P-31m Ta$_2$N (10-10) deposited on Pbcm CaNb$_2$O$_4$ (100)
functional: ML-r²SCAN+rVV10 with HSE06 band edges
remark: this method failed a lab check
Schottky barrier Φ$_n$: 1.56 eV

R-3m PtCoO2(0001) on R-3m Al4C3(0001)
functional: ML-r²SCAN+rVV10 with HSE06 band edges
remark: this method failed a lab check
Schottky barrier Φ$_n$: 0.70 eV

Fm-3m Ag (110) deposited on P6$_3$/mmc InSe (0001)
functional: ML-r²SCAN+rVV10 with HSE06 band edges
remark: this method failed a lab check
Schottky barrier Φ$_n$: -0.29 eV

P-6m2 MoC(11-20) on Cmc21 Gd3GaO6(110)
functional: ML-r²SCAN+rVV10 with HSE06 band edges
remark: this method failed a lab check; 4f levels left out
Schottky barrier Φ$_n$: 1.70 eV

P6$_3$/mmc PtSb (10-10) deposited on I-42m Zr$_3$GeO$_8$ (001)
functional: ML-r²SCAN+rVV10 with HSE06 band edges
remark: this method failed a lab check
Schottky barrier Φ$_n$: 1.77 eV

Cmcm HfSi2(010) on I4/mmm K2MgH4(001)
functional: ML-r²SCAN+rVV10 with HSE06 band edges
remark: this method failed a lab check
Schottky barrier Φ$_n$: 1.28 eV

Pnma Ni$_3$B (010) deposited on Fm-3m Li$_2$O (111)
functional: ML-r²SCAN+rVV10 with HSE06 band edges
remark: this method failed a lab check
Schottky barrier Φ$_n$: 3.35 eV

Cmcm ZrSi$_2$ (010) deposited on P-31m Li$_2$ZrF$_6$ (10-11)
functional: ML-r²SCAN+rVV10 with HSE06 band edges
remark: this method failed a lab check
Schottky barrier Φ$_n$: 1.04 eV

Pm-3m PrHg (111) deposited on R-3c CaCO$_3$ (0001)
functional: ML-r²SCAN+rVV10 with HSE06 band edges
remark: this method failed a lab check; 4f levels left out
Schottky barrier Φ$_n$: 1.91 eV

P6$_2$22 TaGe$_2$ (10-10) deposited on P2$_1$/c La$_2$SiO$_5$ (100)
functional: ML-r²SCAN+rVV10 with HSE06 band edges
remark: this method failed a lab check
Schottky barrier Φ$_n$: 2.04 eV

Fm-3m HoS (100) deposited on P-3m1 La$_2$O$_2$Se (0001)
functional: ML-r²SCAN+rVV10 with HSE06 band edges
remark: this method failed a lab check; 4f levels left out
Schottky barrier Φ$_n$: 0.38 eV

Fm-3m HfN (100) deposited on R-3m KPrTe$_2$ (10-14)
functional: ML-r²SCAN+rVV10 with HSE06 band edges
remark: this method failed a lab check; 4f levels left out
Schottky barrier Φ$_n$: 0.09 eV

P-6m2 WC(10-10) on Pnma YScO3(100)
functional: ML-r²SCAN+rVV10 with HSE06 band edges
remark: this method failed a lab check
Schottky barrier Φ$_n$: 2.86 eV

P-6m2 WC(10-10) on R3c BaB2O4(11-20)
functional: ML-r²SCAN+rVV10 with HSE06 band edges
remark: this method failed a lab check
Schottky barrier Φ$_n$: 3.50 eV

P4$_2$/mnm IrO$_2$ (100) deposited on Cmcm SnSe (010)
functional: ML-r²SCAN+rVV10 with HSE06 band edges
remark: this method failed a lab check
Schottky barrier Φ$_n$: 0.27 eV

P4/mmm CoPt(001) on I-42d MgSiAs2(001)
functional: ML-r²SCAN+rVV10 with HSE06 band edges
remark: this method failed a lab check
Schottky barrier Φ$_n$: 1.00 eV

Pnma Co$_2$Si (001) deposited on Fm-3m CdF$_2$ (110)
functional: ML-r²SCAN+rVV10 with HSE06 band edges
remark: this method failed a lab check
Schottky barrier Φ$_n$: 0.41 eV

Pm-3m ScPt(110) on F-43m CuCl(110)
functional: ML-r²SCAN+rVV10 with HSE06 band edges
remark: this method failed a lab check
Schottky barrier Φ$_n$: 0.93 eV

C2/m NbTe$_2$ (20-1) deposited on P-6m2 InSe (0001)
functional: ML-r²SCAN+rVV10 with HSE06 band edges
remark: this method failed a lab check
Schottky barrier Φ$_n$: 0.36 eV

Pm-3m ScPt (110) deposited on Cmce KO (010)
functional: ML-r²SCAN+rVV10 with HSE06 band edges
remark: this method failed a lab check
Schottky barrier Φ$_n$: 1.23 eV

Im-3m Nb (110) deposited on Fd-3m C (100)
functional: ML-r²SCAN+rVV10 with HSE06 band edges
remark: this method failed a lab check
Schottky barrier Φ$_n$: 4.16 eV

Fd-3m LaRh$_2$ (100) deposited on R-3m RbLaO$_2$ (10-14)
functional: ML-r²SCAN+rVV10 with HSE06 band edges
remark: this method failed a lab check
Schottky barrier Φ$_n$: 1.23 eV

P6$_3$/mmc Nb$_4$AlC$_3$ (0001) deposited on C2/m Al$_2$O$_3$ (100)
functional: ML-r²SCAN+rVV10 with HSE06 band edges
remark: this method failed a lab check
Schottky barrier Φ$_n$: 1.73 eV

Pm-3m TiRu (100) deposited on C2/c BaSiO$_3$ (11-1)
functional: ML-r²SCAN+rVV10 with HSE06 band edges
remark: this method failed a lab check
Schottky barrier Φ$_n$: 1.39 eV